Estimates from a network trained on simulations for possibly hypothetical materials (not first-principles results):

- WSi8 in I4/mmm, (110) surface: ML-DFT (r2SCAN) work function φ 4.62 eV
- Ba4Ta25S40 in P2/m, (001) surface: ML-DFT (r2SCAN) work function φ 3.29 eV
- Ca1 Ir1 Si1 in P4/nmm, tetragonal, (001) surface plane: ML-r2SCAN+rVV10 work function φ 2.56 eV
- C3 Cd2 V4 in P-3m1, trigonal, (0001) surface plane: ML-DFT (r2SCAN) work function φ 4.44 eV